Estimates, from a fitted model

For each compound: ML-estimated Debye temperature Θ_D [K]; ML-estimated formation enthalpy [eV/at.]
Cr0.6Ru0.4 = 460 0.03
Co2O3Ru = 420 -1.13
F2MgO6S2 = 350 -2.05
C2SiV5 = 660 -0.62
CsO8Sb3 = 360 -1.69
ClCrTe = 220 -0.85
Fe2MnSi0.51Ga0.49 = 470 -0.20
Mg3Ni7 = 400 -0.19
NbAsS = 390 -0.85
IOY = 220 -3.02
GeRu2 = 360 -0.12
BaSn0.03Al1.97 = 280 -0.31
BrH7OTe2 = 160 -0.39
Ge3Hf = 360 -0.43
LaCo4As12 = 410 -0.41
Ag5Cu2O6 = 210 -0.32
NbSe4Ti2 = 300 -1.21
Ti5P2.12B0.88 = 560 -1.11
C2IrNd = 340 -0.41
Cu2Ni3Si9Y5 = 470 -0.75
V4Co2O = 440 -0.73
Cu0.8Sr0.2O = 340 -1.24
Pt3W7 = 340 -0.11
Ni0.19Cu0.81 = 360 -0.01